# A fitted model's guesses for known or invented materials

1. P-6c2 BaTiSi3O9(0001) on P63/mmc Mg(0001): ML-r2SCAN+rVV10 (remark: this method failed a lab check) work of separation 2.08 J/m2
2. InGaAlSb3 (space group Imm2), Ge_Sb defect: ML-HSE (remark: further charges may be stable) transition level ε(0/1−) measured from the VBM 0.01 eV
3. ZnCd3S4 (space group R3m), Li_Cd defect: ML-r2SCAN with HSE06 band edges (remark: further charges may be stable) transition level ε(0/1−) measured from the VBM 0.23 eV
4. MnInAs2PSe4 (space group C2/c): ML-r2SCAN and r2SCAN+rVV10 ion-clamped dielectric constant 9.6